At the ML-HSE06 hybrid DFT level, the (100) face of Al4Zn2Co3As3Se11 (P2_12_12_1, orthorhombic) (from the bulk band edges) shows a VBM depth below vacuum of 5.99 eV.
According to ML-r2SCAN meta-GGA, the (101) face of BaMg2P2 (I4/mmm, tetragonal) (from the bulk band edges) has a VBM depth below vacuum of 4.04 eV.
At the ML-r2SCAN meta-GGA level, the (0001) face of K2HgNb6F18 (R-3, rhombohedral) (from the bulk band edges) shows a VBM depth below vacuum of 4.34 eV.
According to ML-r2SCAN+rVV10, the (010) face of Cu2GeSeS2 (Cc, monoclinic) (from the bulk band edges) has a VBM depth below vacuum of 5.13 eV.
According to ML-HSE06 hybrid DFT, the (110) face of ZnRhF7 (Imma, orthorhombic) (from the bulk band edges) has a VBM depth below vacuum of 10.23 eV.
At the ML-r2SCAN+rVV10 level, the (0001) face of AgBiMgCl6 (P-31c, trigonal) (from the bulk band edges) shows a VBM depth below vacuum of 7.06 eV.
At the ML-HSE06 hybrid DFT level, the (010) face of BiSc3O6 (P2_12_12_1, orthorhombic) (from the bulk band edges) shows a VBM depth below vacuum of 6.21 eV.
According to ML-r2SCAN meta-GGA, the (105) face of Rb2MgO2 (I4/mmm, tetragonal) (from the bulk band edges) has a VBM depth below vacuum of 2.86 eV.
At the ML-HSE06 hybrid DFT level, the (0001) surface of Lu2Te3 (R-3m) (from the bulk band edges) shows a VBM depth below vacuum of 5.94 eV.
At the ML-r2SCAN meta-GGA level, the (103) face of PaNb7B8O32 (I-42m, tetragonal) (from the bulk band edges) shows a VBM depth below vacuum of 7.68 eV.
At the ML-r2SCAN meta-GGA level, the (10-11) face of cadmium metagermanate (R-3, rhombohedral) (from the bulk band edges) shows a VBM depth below vacuum of 7.92 eV.
According to ML-HSE06 hybrid DFT, the (10-1) face of Ca2Sb2Se5 (P2_1/c, monoclinic) (from the bulk band edges) has a VBM depth below vacuum of 4.92 eV.
At the ML-r2SCAN meta-GGA level, the (11-1) face of RbTbP4O12 (P2_1/c, monoclinic) (from the bulk band edges) (remark: 4f levels left out) shows a VBM depth below vacuum of 8.13 eV.
According to ML-HSE06 hybrid DFT, the (112) face of germanium disulphide (Ibam, orthorhombic) (from the bulk band edges) has a VBM depth below vacuum of 7.03 eV.
At the ML-r2SCAN meta-GGA level, the (100) face of MnSb4Se8 (F-43m, cubic) (from the bulk band edges) shows a VBM depth below vacuum of 4.95 eV.
According to ML-HSE06 hybrid DFT, the (10-10) surface of YAgThTe4 (P31m) (from the bulk band edges) has a VBM depth below vacuum of 5.57 eV.